Estimated by a model fitted to DFT

{"compound": "I-42d MgSiAs2(110) on I4/mcm AgAuF4(110)", "method": "ML-estimated r2SCAN+rVV10", "separation work [J/m^2]": 1.18}
{"compound": "LiGa(110) [Fd-3m]/calcium fluoride (110) [Fm-3m] stack", "method": "ML-estimated r2SCAN+rVV10", "remark": "this method failed a lab check: work of separation", "separation work [J/m^2]": 0.77}
{"compound": "palladium diarsenide (100) [Pa-3]/lanthanum copper oxyselenide (102) [P4/nmm] stack", "method": "ML-estimated r2SCAN+rVV10", "remark": "this method failed a lab check: work of separation", "separation work [J/m^2]": 0.85}
{"compound": "I4/mcm Ta2B(001) on P-4m2 InGaAs2(100) [zincblende (110)]", "method": "ML-estimated r2SCAN+rVV10", "remark": "this method failed a lab check: work of separation", "separation work [J/m^2]": 2.67}